Estimates, from a fitted model

# ML-estimated energy gap [eV]; ML-estimated Young's modulus E [GPa]; ML-estimated enthalpy of formation [eV/atom]
Sb1.7As0.3Te3 | 0.34 47.1 -0.11
CsYSe2 | 3.16 58 -2.01
Sb2S1.1Se1.9 | 1.29 37.7 -0.27
CsH3(SeS3)2 | 2.58 14.9 -0.25
Cs2H4RuNI5O3 | 1.71 14.6 -0.91
Li3SClO4 | 7.76 54 -2.12
Er0.46Au0.54Br | 2.74 30.6 -1.44
TbTa4HO12 | 4.16 188 -3.09
Hg0.79Cd0.21Se | 0.49 40.2 -0.31
SmInS2 | 1.66 56 -1.58
TlAlTe2 | 1.27 36.2 -0.52
Na0.1ICu0.9 | 2.77 30.6 -0.43
CdTe0.99S0.01 | 1.46 37.9 -0.51
Na2Zn(SiSe3)2 | 2.96 32.4 -0.88
BaIn4Te7 (Pc, #7) | 1.43 34.4 -0.69
Hg5.6049Sr2.4021Ge2.043Bi7.949Se24 | 0.88 43.9 -0.51